A fitted model's guesses for known or invented materials.

| crystal | space group | system | functional | remark | result |
|---|---|---|---|---|---|
| HfTaN₃ | Pnma | - | ML-r²SCAN | - | shear modulus 144 GPa |
| Na₃In₂GaO₆ | P2₁/c | - | ML-r²SCAN | - | formation energy -1.9 eV per atom |
| MoPt₂Si₃ in contact with 6H-SiC(0001) | - | - | ML-r2SCAN with HSE06 band edges | this method failed a lab check | electron barrier 1.4 eV |
| amorphous SiO₂/HfO₂ gate stack with 75% Ti–25% B oxide dipole layer | - | - | ML-r²SCAN | a learned potential made the glass; this method failed a lab check; the HfO2 is largely crystalline | threshold shift -0.10 V |
| Ir with N in solid solution (800 K) | - | - | ML-r²SCAN | - | free energy of segregation to grain boundaries -1.1 eV |
| Gd6SiSnTe3Se5 | I-4m2 | - | ML-r2SCAN+rVV10 | - | bulk modulus 60 GPa |
| TiIrSi | F-43m | (110) surface | ML-r²SCAN | - | surface energy 1.8 J/m² |
| RbBaCrS₄ | P2₁/m | - | ML-r2SCAN+rVV10 | - | bulk modulus 24 GPa |
| junction between In₀.₃₁₂₅Ga₀.₆₈₇₅As₀.₈₇₅P₀.₁₂₅ and Ga₀.₇₅In₀.₂₅P, pseudomorphic on GaAs(001) | - | - | ML-HSE06 + spin-orbit coupling | this method failed a lab check | hole barrier from the first layer into the second 0.4 eV |
| amorphous FeNiHfB (atomic ratio Fe:Ni:Hf:B = 59:13:12:16) | - | - | ML-r²SCAN | a learned potential made the glass; the modulus is about 15% above a fully relaxed glass's | Young's modulus 149 GPa |
| MgMn₃Be₁₄O₂₁ | Cm | - | ML-r2SCAN+U | - | bulk modulus 207 GPa |
| LaInO₃ | P6₃cm | (112̄0) facet | ML-r²SCAN | - | adsorption energy of H by r2SCAN 0.0 eV |
| Ag2As4O11 | C2/m | at 300 K | ML-r²SCAN | - | isotopically pure lattice thermal conductivity 1.9 W/(m K) |
| ZrPt3Se2 | P63/mmc | (10-14) surface | ML-r²SCAN | - | work function 4.8 eV |
| Sc₃Al₃Co₄Ag₂ | P6̄2m | (101̄0) facet | ML-r²SCAN | - | work function 3.8 eV |
| Rb2ZnSnO4 | Pca21 | Rb vacancy | ML-DD-RSH-CAM | further charges may be stable | transition level above valence band (0/-1) 2.2 eV |
| film of rock-salt ThP(100) on cubic CaO(100) | - | - | ML-r2SCAN+rVV10 with HSE06 band edges | this method failed a lab check | electron barrier 1.4 eV |
| LuNbO₂ | P1̄ | (221) facet | ML-r2SCAN+rVV10 | - | surface energy 1.6 J/m² |
| Sr3Ag3Al2 | I4/mmm | - | ML-r²SCAN | - | bulk modulus 38 GPa |
| Au5Sn on InP(110) | - | - | ML-r2SCAN with HSE06 band edges | this method failed a lab check | electron barrier 0.5 eV |
| LuTaO₄ | Pbcn | - | ML-HSE | - | electronic permittivity 4.2 |
| amorphous As19Si18Te63 | - | - | ML-r2SCAN+D3 | a learned potential made the glass | formation energy 0.1 eV/atom |
| NiPdAs₂ | Pmma | (001) facet | ML-r²SCAN | - | surface energy 0.7 J/m² |
| Ca₃Pt on top of amorphous SiO₂ | - | - | ML-r²SCAN | a learned potential made the glass | unrelaxed work of separation 2.5 J/m² |